Machine-learning estimates, not calculations

Within estimated r2SCAN+rVV10, the I4<sub>1</sub>md TaAs(001)/I-42d CuInSe<sub>2</sub>(110) interface (remark: this method failed a lab check: work of separation) is found to have a work of separation per unit area of 2.14 J m⁻².
Within estimated r2SCAN+rVV10, CoAl(110) on a CeO<sub>2</sub>(111) (fluorite type) substrate (remark: this method failed a lab check: a work of adhesion's change between two substrates) is found to have an interface separation energy of 1.88 J m⁻².
Within estimated r2SCAN+rVV10, the P6<sub>3</sub>/mcm Ta<sub>5</sub>N<sub>6</sub>(0001)/Pnnm InS(010) interface (remark: this method failed a lab check: work of separation) is found to have a work of separation per unit area of 2.44 J m⁻².
Fm-3m Al(100) on Fd-3m Lu2Ti2O7(100) was studied in estimated r2SCAN+rVV10 (remark: this method failed a lab check: work of separation), where its work of separation per unit area equals 1.33 J m⁻².
Within estimated r2SCAN+rVV10, the R-3c Ni<sub>3</sub>C(01-12)/Pm-3m NdB<sub>6</sub>(111) interface is found to have a work of separation per unit area of 3.15 J m⁻².
the F-43m ScPtSb(110)/P4<sub>2</sub>/nmc ZrO<sub>2</sub>(100) interface was studied in estimated r2SCAN+rVV10, where its work of separation per unit area equals 1.49 J m⁻².
Within estimated r2SCAN+rVV10, Pmmm KAuO2(010) on P63/mmc InGaO3(11-20) is found to have a work of separation per unit area of 0.64 J m⁻².
Within estimated r2SCAN+rVV10, the Fm-3m Fe<sub>3</sub>Si(100)/R3m NiS(10-11) interface is found to have a work of separation per unit area of 3.45 J m⁻².
the R-3 MgPdF<sub>6</sub>(01-12)/Pnma GdAlO<sub>3</sub>(001) interface was studied in estimated r2SCAN+rVV10, where its work of separation per unit area equals 2.94 J m⁻².
Within estimated r2SCAN+rVV10, the P6/mmm TiB<sub>2</sub>(10-12)/Pnma BiCuS<sub>2</sub>(001) interface (remark: this method failed a lab check: work of separation) is found to have a work of separation per unit area of 3.01 J m⁻².
P-3m1 Ta2C(0001) on Pnma Cr3C2(101) was studied in estimated r2SCAN+rVV10, where its work of separation per unit area equals 5.21 J m⁻².
Within estimated r2SCAN+rVV10, the Pnma HfSi(001)/P2<sub>1</sub>3 RhSi(111) interface is found to have a work of separation per unit area of 3.51 J m⁻².
Within estimated r2SCAN+rVV10, the Fm-3m NiSi<sub>2</sub>(110)/P6<sub>3</sub>/mmc Ti<sub>2</sub>AlN(0001) interface is found to have a work of separation per unit area of 4.47 J m⁻².
the Fm-3m Ni(111)/C2/c Cu<sub>6</sub>Sn<sub>5</sub>(110) interface was studied in estimated r2SCAN+rVV10, where its work of separation per unit area equals 2.84 J m⁻².
Within estimated r2SCAN+rVV10, the P6<sub>3</sub>/mmc Zr<sub>2</sub>InN(0001)/P2<sub>1</sub>3 PtAl(111) interface is found to have a work of separation per unit area of 4.98 J m⁻².
Within estimated r2SCAN+rVV10, CoAl(110) on B-ended MgB2(10−14) (aluminium diboride structure) (remark: this method has passed no lab check, and failed one on pairs that react) is found to have an interface separation energy of 2.52 J m⁻².
Within estimated r2SCAN+rVV10, Pnma Sb2Se3(101) on R-3m RbNdSe2(10-11) is found to have a work of separation per unit area of 0.45 J m⁻².
Within estimated r2SCAN+rVV10, the I4/mmm Ba<sub>2</sub>HfS<sub>4</sub>(110)/I4/m Ga<sub>2</sub>Te<sub>5</sub>(100) interface is found to have a work of separation per unit area of 0.34 J m⁻².
Within estimated r2SCAN+rVV10, the Fm-3m Al(110)/P4/mmm NbIr(110) interface is found to have a work of separation per unit area of 3.92 J m⁻².
the R-3m Sb(0001)/Fm-3m GdSb(100) interface was studied in estimated r2SCAN+rVV10, where its work of separation per unit area equals 0.66 J m⁻².
the C2/m TaAs<sub>2</sub>(20-1)/P-3m1 ZrTe<sub>2</sub>(0001) interface was studied in estimated r2SCAN+rVV10, where its work of separation per unit area equals 0.42 J m⁻².
Within estimated r2SCAN+rVV10, Cmcm ZrSi2(001) on P63/mmc PdTe(0001) is found to have a work of separation per unit area of 2.63 J m⁻².
Os(0001) on TiO2-ended BaTiO3(001) (cubic perovskite structure) was studied in estimated r2SCAN+rVV10 (remark: this method failed a lab check: a work of adhesion's change between two substrates), where its interface separation energy equals 2.12 J m⁻².
the Pm-3n V<sub>3</sub>Sb(100)/F-43m BAs(111)A interface was studied in estimated r2SCAN+rVV10 (remark: this method failed a lab check: work of separation), where its work of separation per unit area equals 3.14 J m⁻².
the P6<sub>3</sub>/mmc Zr(0001)/P4/nmm AcOBr(001) interface was studied in estimated r2SCAN+rVV10 (remark: this method failed a lab check: work of separation), where its work of separation per unit area equals 0.63 J m⁻².
Within estimated r2SCAN+rVV10, I4/mmm NbPd3(001) on Pnma SrHfO3(101) (remark: this method failed a lab check: work of separation) is found to have a work of separation per unit area of 2.51 J m⁻².
the Cmcm VB(111)/Pm-3m SrMg(100) interface was studied in estimated r2SCAN+rVV10, where its work of separation per unit area equals 2.21 J m⁻².
Within estimated r2SCAN+rVV10, R-3m SrCN2(01-12) on P63/mmc K3P(10-10) is found to have a work of separation per unit area of 0.33 J m⁻².